GeS<sub>2</sub>Se<sub>6</sub>SiSr<sub>2</sub>Te<sub>4</sub> (P3) by ML-r²SCAN+rVV10 → effective mass (holes) 1.34 m0
Pr2CuAs3O (Pnma) by ML-DFT-HSE06 (remark: 4f levels left out) → estimated electronic band gap 0.00 eV
monoclinic YTaO<sub>4</sub> (001)/tetragonal SnO<sub>2</sub> (100) stack by ML-r²SCAN+rVV10 (remark: this method failed a lab check) → work of separation 1.81 J/m^2
Fe<sub>3</sub>Si/β-Ga<sub>2</sub>O<sub>3</sub> (100) stack by ML-r²SCAN with HSE06 band edges (remark: this method failed a lab check) → φ<sub>Bn</sub> 0.28 eV
glassy silicon boron titanium oxynitride (Si<sub>0.67</sub>B<sub>0.21</sub>Ti<sub>0.12</sub>O<sub>1.45</sub>N<sub>0.297</sub>) by ML-r²SCAN+rVV10 (remark: a learned potential made the glass) → density 2.44 g/cm3
glassy Si<sub>0.56</sub>Y<sub>0.34</sub>Ti<sub>0.1</sub>O<sub>1.83</sub> by ML-DFT-r2SCAN (remark: a learned potential made the glass) → ΔE<sub>form</sub> -3.25 eV/atom
amorphous Sb95Sc5 oxynitride with 22% N by ML-DFT-HSE06 (remark: a learned potential made the glass) → estimated E<sub>g</sub> (with band tails) 2.75 eV
amorphous Co69Si24La7 oxide by ML-DFT-r2SCAN (remark: a learned potential made the glass) → ε<sub>s</sub> 11.4
Fm-3m Li3Sb(100) on Pm-3m BaSnO3(110) by ML-r²SCAN+rVV10 with HSE06 band edges → valence band offset ΔE<sub>v</sub> (positive if lower in BaSnO<sub>3</sub>) 3.20 eV
Na<sub>2</sub>SSe<sub>3</sub>SiZn (Pc) by ML-r²SCAN+rVV10 → effective mass (holes) 1.22 m0
cubic Pd<sub>16</sub>S<sub>7</sub> (110) contact on ferroelectric orthorhombic ZrO<sub>2</sub> (110) by ML-r²SCAN+rVV10 with HSE06 band edges (remark: this method failed a lab check) → φ<sub>Bn</sub> 2.47 eV
ClO<sub>4</sub>Sb<sub>3</sub> (P2/c) by ML-DFT-r2SCAN → enthalpy of formation -1.37 eV/atom
Ca<sub>2</sub>Nb<sub>6</sub>O<sub>21</sub>Sr<sub>4</sub> (Fd-3m), strontium interstitial migration, ion charge: 2, path: the easiest by ML-HSE06 on a learned potential's paths → migration energy ΔE<sub>m</sub> 1.65 eV
PtTe2S2 (P4/mmm) by ML-DFT-r2SCAN → K<sub>0</sub> 58 GPa
AgAu2Sn2 (Immm) by ML-DFT-r2SCAN → K<sub>0</sub> 85 GPa
glassy Ge<sub>0.58</sub>Hf<sub>0.27</sub>Sr<sub>0.1</sub>Bi<sub>0.05</sub>O<sub>1.88</sub> by ML-r²SCAN+rVV10 (remark: a learned potential made the glass) → density 5.72 g/cm3